# Predictions of a model fitted to DFT (not simulated directly)

ML-r2SCAN with HSE06 band edges predicts that YAu/AlN(10-10) (remark: this method failed a lab check) has an n-type barrier height of 2.58 eV.
ML-r2SCAN+rVV10 gives a-Si19.8P11.6O68.6 (remark: a learned potential made the glass) an elastic modulus (E) of 59 GPa.
ML-r2SCAN+rVV10 predicts that the CuAlTe2(110)/Tl2PtCl6(110) interface (remark: this method failed a lab check) has a separation work of 0.43 J m⁻².
ML-DFT (r2SCAN) predicts that a (10-10)-oriented surface of TaTe2 (P6_222) has a workfunction of 4.71 eV.
ML-r2SCAN with HSE06's shift predicts that a-Hf–Si–O–N (25.4 at.% Hf, 8.9 at.% Si, 59.8 at.% O and 5.9 at.% N) (remark: a learned potential made the glass; this method failed a lab check) has an estimated E_Tauc of 4.75 eV.
ML-r2SCAN with HSE06's shift predicts that amorphous Ti77Nb17Ta6 oxide (remark: a learned potential made the glass; this method failed a lab check) has an estimated E_Tauc of 4.04 eV.
ML-DFT (r2SCAN) predicts that a (010)-oriented surface of KBa7(N2)8 (Fmm2) has a surface energy σ of 0.43 J m⁻².
ML-r2SCAN+rVV10 predicts that monolayer BiOI on Tl(0001) has an unrelaxed work of separation W_sep of 0.36 J m⁻².
ML-DFT (r2SCAN) gives Fr4K2AlGa2H15 (P4/mmm) an electron effective mass of 0.48 m_e.
ML-hybrid DFT (HSE06) gives a-GaSbTeS (atomic ratio Ga:Sb:Te:S = 10:54:10:26) (remark: a learned potential made the glass) an estimated Eg excluding tail states of 1.43 eV.
ML-DFT (r2SCAN) predicts that a (001)-oriented surface of Hf7Mg8In (P-1) has a workfunction of 3.76 eV.
ML-r2SCANh gives AlNbO3 (P-1) (remark: without LO-TO splitting) a highest phonon wavenumber at q = 0 (without LO–TO splitting) of 793 cm^-1.
ML-DFT (r2SCAN) gives an isolated Si solute atom in Ag (Fm-3m) a solution energy relative to the elemental solute of 0.88 eV.
ML-DFT (r2SCAN) predicts that Ag3GaSiO5 (P-3m1) has an E_f of -1.45 eV atom⁻¹.
ML-DFT (r2SCAN) gives a (221)-oriented surface of Y3Si2 (P4/mbm) a workfunction of 3.35 eV.
ML-DFT (r2SCAN) gives a dilute Nb solute in Ir (Fm-3m) a solution energy relative to the elemental solute of -2.17 eV.
ML-r2SCAN+rVV10 with HSE06 band edges gives I23 Bi12SiO20(100) on R-3m B6O(0001) a valence band discontinuity ΔEv (positive if higher in Bi12SiO20) of -0.30 eV.
ML-r2SCAN+rVV10 gives a (11-22)-oriented surface of SrPd5 (P6/mmm) a workfunction of 4.20 eV.
ML-r2SCAN+rVV10 on a learned potential's paths predicts that Se diffusing interstitially in CuNb4Te2Se6 (P6_3mc) (path: the easiest) has a barrier height for migration of 0.47 eV.
ML-DFT (r2SCAN) gives the (10-14) surface of Pt9Pd17Ge (R3m) a surface energy σ of 1.77 J m⁻².
ML-r2SCAN+rVV10 with HSE06 band edges predicts that hexagonal CdS(10-10)/Y2GeO5(10-1) has a valence band discontinuity ΔEv (positive if higher in CdS) of 1.78 eV.
ML-DFT (r2SCAN) predicts that Ti10In8IrPd (P4/mmm) has a free-carrier plasma frequency of 2.57 eV.
ML-DFT (r2SCAN) predicts that CrAsO4 (Cmcm) has an average linear thermal expansivity at T = 300 K of 5.8 ×10⁻⁶ K⁻¹.
ML-r2SCAN with HSE06 band edges predicts that Sc on Sr's site in BaSr2F6 (I4/mmm) (in the growth that favours it most) (remark: further charges may be stable) has a ΔHf (EF = E_VBM + Eg/2) of -2.13 eV.